Estimated by a model fitted to DFT

With ML-predicted r²SCAN+rVV10, we obtain for a monoclinic Sr2Ru3O10 (10-1)/orthorhombic SiS2 (010) junction (remark: this method failed a lab check: work of separation) a work of separation of 0.5 J/m².

With ML-predicted r²SCAN+rVV10, we obtain for a tetragonal Cu2ZnSiTe4 (001)/tetragonal K2HgO2 (001) junction a work of separation of 0.2 J/m².

With ML-predicted r²SCAN+rVV10, we obtain for the Os (0001)/aluminium diboride-type YB2 (10−11) interface (remark: this method has passed no lab check, and failed one on pairs that react) a work of separation of 4.1 J/m².

With ML-predicted r²SCAN+rVV10, we obtain for a cubic NiMnSb (110)/tetragonal CuGaS2 (110) junction (remark: this method failed a lab check: work of separation) a work of separation of 1.1 J/m².

Calculations on a rutile RuO2 (110)/cubic MgPd (110) junction with ML-predicted r²SCAN+rVV10 yield a work of separation of 2.5 J/m².

Calculations on the Fe (110)/Sc-terminated aluminium diboride-type ScB2 (11−21) interface with ML-predicted r²SCAN+rVV10 (remark: this method has passed no lab check, and failed one on pairs that react) yield a work of separation of 3.4 J/m².

Calculations on P63/mmc Ti3SiC2(0001) on P-3m1 ZrS2(0001) with ML-predicted r²SCAN+rVV10 (remark: this method failed a lab check: work of separation) yield a work of separation of 2.7 J/m².

With ML-predicted r²SCAN+rVV10, we obtain for P-62m SrP(10-10) on R-3m Ba2NF(10-14) a work of separation of 1 J/m².

Calculations on P42/mnm MoO2(100) on Pnma LaGaO3(110) with ML-predicted r²SCAN+rVV10 (remark: this method failed a lab check: work of separation) yield a work of separation of 1.6 J/m².

With ML-predicted r²SCAN+rVV10, we obtain for the Au (001)/anti-anatase-type Mo2N (001) interface (remark: this method has passed no lab check, and failed one on pairs that react) a work of separation of 2.7 J/m².

Calculations on Fd-3m MgAl2O4(100) on Fm-3m MgSe(100) with ML-predicted r²SCAN+rVV10 yield a work of separation of 1.7 J/m².

Calculations on an antiperovskite Ti3AlN (100)/fcc Pt (110) junction with ML-predicted r²SCAN+rVV10 yield a work of separation of 5.2 J/m².